{"compound": "Ir2Si2Tb", "space_group": "I4/mmm", "method": "ML-r2SCAN", "elastic constant C11 [GPa]": 337}
{"compound": "I3SrTl", "space_group": "Cmcm", "method": "ML-r2SCAN+rVV10", "characteristic Debye temperature Θ [K]": 114}
{"compound": "MnIn2Sc2Se6", "space_group": "C2/m", "method": "ML-r2SCAN+rVV10", "rate of change of the band gap with pressure [meV/GPa]": -78}
{"compound": "GaMg7Zn2", "space_group": "P3m1", "method": "ML-r2SCAN", "elastic constant C33 [GPa]": 78}
{"compound": "zinc-blende BN(100) on orthorhombic MoO3(100)", "method": "ML-r2SCAN+rVV10", "smallest cross-interface atomic separation [angstrom]": 1.41}
{"compound": "MgSSe (Se fraction 0.4375)/InGaAs (In fraction 0.4375) heterojunction on a (001) ZnS0.0625Te0.9375 substrate", "method": "ML-HSE06 + spin-orbit coupling", "estimated band gap of In0.4375Ga0.5625As [eV]": 0.430}
{"compound": "Cu2Au8Al", "space_group": "C2/m", "method": "ML-r2SCAN", "unscreened free-electron (Drude) plasma energy [eV]": 7.19}
{"compound": "N2P4Rb6Zr3", "space_group": "Ibam", "method": "ML-r2SCAN+rVV10 shifted to the HSE06 gap", "refractive index in the long-wavelength limit": 2.44}
{"compound": "ZnSiF6", "space_group": "R-3", "method": "ML-r2SCAN+U", "tensile modulus [GPa]": 86}
{"compound": "CaFe2S9Sr3", "space_group": "P6_3/mmc", "system": "300 K", "method": "ML-r2SCAN+U", "C_V/V [MJ/(m³ K)]": 1.71}
{"compound": "AlRhSc2", "space_group": "Amm2", "method": "ML-r2SCAN", "interband imaginary permittivity ε″ at 0.5 eV": 73}
{"compound": "Np3O2", "space_group": "C2/c", "method": "ML-r2SCAN", "unscreened free-electron (Drude) plasma energy [eV]": 1.96}
{"compound": "FeScTaO5", "space_group": "P-1", "method": "ML-r2SCAN+U", "longitudinal sound velocity [km s⁻¹]": 5.98}
{"compound": "AlBiC2Zr4", "space_group": "P2/m", "method": "ML-r2SCAN", "elastic constant C33 [GPa]": 212}
{"compound": "LaMg4Zn2", "space_group": "Cmmm", "method": "ML-r2SCAN", "interband imaginary permittivity ε″ at 1.25 eV": 29.3}
{"compound": "O12P3Te2", "space_group": "I4/mmm", "method": "ML-r2SCAN", "estimated change in band gap per unit volumetric strain [eV]": -0.04}
{"compound": "Ag3P2Pd7", "space_group": "Cmmm", "method": "ML-r2SCAN", "ε′(633 nm)": -5.3}
{"compound": "Mo2O7Zr", "space_group": "P-1", "method": "ML-r2SCAN", "reflectance (λ = 450 nm) [%]": 16.9}
{"compound": "As2GeS6", "space_group": "R3", "method": "ML-r2SCAN+rVV10", "vibrational zero-point energy [meV atom⁻¹]": 41.3}
{"compound": "TaCo5Sb2Te6", "space_group": "R-3m", "method": "ML-r2SCAN", "mean-field ordering temperature [K]": 211}
{"compound": "BaO6Se2Tl2", "space_group": "P1", "method": "ML-r2SCAN+rVV10 shifted to the HSE06 gap", "refractive index in the long-wavelength limit": 1.99}
{"compound": "lithium gallium selenide", "space_group": "I-42d", "method": "ML-r2SCAN+rVV10", "DFT+SOC formation energy [eV atom⁻¹]": -1.05}
{"compound": "KCa3Mg2H11", "space_group": "Ima2", "method": "ML-r2SCAN", "κ_ph,min [W/(m K)]": 1.51}
{"compound": "CsRbWF6", "space_group": "P-31c", "method": "ML-r2SCAN+U", "net magnetization [μB/atom]": 0.214}